Provenance: each value below was estimated by a machine-learned model emulating the named method, and none was calculated or measured. Some random noise has been added.

Going by ML-estimated HSE06, the binding energy (cost of moving the two defects far apart, all species neutral) for wurtzite AlN containing a single O interstitial and interstitial Cl as nearest neighbours should be 1.44 eV.
If you need the relaxed work of adhesion for Pd(001) on BaO-ended BaTiO3(001) (cubic perovskite structure) with 5.0 atoms/nm² of Mn where the two meet (remark: not checked against measurements), ML-estimated r2SCAN gives 1.3 J/m2.
ML-estimated r2SCAN puts the minimum segregation energy (interface minus semiconductor interior, at the most favourable site) for Pt at an interstitial site at the Si(001) face beneath a layer of LaCu2 (remark: an idealized interface) at -3.70 eV.
The table lists the ML-estimated HSE06 interstitial trapping energy for the Fe interstitial held at the vacancy-centred TeV cluster in Ge (remark: all defects neutral) as 3.0 eV.
The ML-estimated r2SCAN number for the work of separation (relaxed, with the impurity staying on whichever surface gives the lower energy) of NiAl(110) in contact with ThO2(111) (fluorite structure) across an interface containing 7.4 Si atoms per square nanometre (remark: not checked against measurements) is 0.78 J/m2.
If ML-estimated HSE06 is used for the Pd interstitial in the first coordination shell of interstitial Li in Si, the resulting pair stabilization energy (energy saved by combining two neutral defects into a neutral complex) is 1.2 eV.
Next is the 1NN complex of the Nb interstitial with substitutional Nb on the Ge site in germanium (remark: all defects neutral), where ML-estimated HSE06 puts the pair binding energy at about 1.9 eV.
The value we adopt for the ML-estimated HSE06 binding energy (separated minus paired, all defects neutral) of Si with substitutional Zn sitting right next to the Pd_i defect is 1.9 eV.
With the ML-estimated r2SCAN+rVV10 functional, the relaxed film-substrate work of separation for a layer of Cu(111) on a substrate of Ta-ended tungsten carbide-type TaN(0001) with 7.7e14 atoms/cm² of B sandwiched between them (remark: this method has passed no lab check, and failed one on pairs that react) works out to 3.8 J/m².
For the pairing energy (isolated neutral defects minus neutral pair, positive if bound) for the nearest-neighbour pair of the Ru_Si substitutional defect and a single Cu interstitial in SiGe, the ML-estimated HSE06 value is 2.04 eV.
The ML-estimated r2SCAN interfacial dopant segregation energy for substitutional Bi at the boundary between Si(111) and a film of Zr5Ge3 (remark: an idealized interface) is -1.5 eV.
ML-estimated r2SCAN | Sn occupying one Ge site at the junction of MoSi2 (MoSi2 type) and Ge(110) (remark: an idealized interface) | interfacial segregation energy | -0.3 eV
Evaluating the pair binding energy for an interstitial Ru atom and Na at an interstitial site side by side in silicon (remark: all defects neutral) with ML-estimated HSE06 gives 0.6 eV.
We consider a single Nb interstitial at the interface of Si(110) with an overlayer of GdSi2 (ThSi2 type) (remark: an idealized interface), for which the ML-estimated r2SCAN dopant segregation energy (positive if the dopant prefers the semiconductor interior to every interface site) is -2.8 eV.
